Estimated by a model fitted to DFT

1. cubic Y2O3 (Ia-3), nearest-neighbor pair of Ta replacing an Y atom and a P atom occupying an Y site: ML-HSE06 (remark: shallow levels aren't counted) distance of the -2/-3 level below the conduction band 0.17 eV
2. θ-Al2O3, extra, interstitial F atom paired with interstitial N: ML-HSE06 (remark: shallow levels aren't counted) transition level below conduction band (0/-1) 3.09 eV
3. hafnon, HfSiO4, Sb on Si's site next to interstitial Si: ML-HSE06 (remark: shallow levels aren't counted) -1/-3 transition level relative to the CBM (downward) 1 eV
4. monoclinic ZrO2, single N interstitial adjacent to one Ge atom in place of a host Zr atom: ML-predicted HSE06 (remark: shallow levels aren't counted) transition level below conduction band (+3/+2) 3.85 eV